Estimates from a network trained on simulations for real and hypothetical materials (not simulated directly):

an ML model of a learned potential gives amorphous Al46Sr40Si14 oxide a density of 3.50 g/cm³.

ML-r2SCAN, quasi-harmonic to first order gives Ba3La3Fe4Mo2W2 (#139) a mean linear thermal expansion at 300 K by r2SCAN of 11.0 10⁻⁶/K.

ML-r2SCAN predicts that LaMnSbO6 (P-31c) has an electronic permittivity of 4.59.

ML-r2SCAN+rVV10 predicts that SrAg2Te2 (strontium silver telluride) (#164) has a hole mass of 0.53 m_e.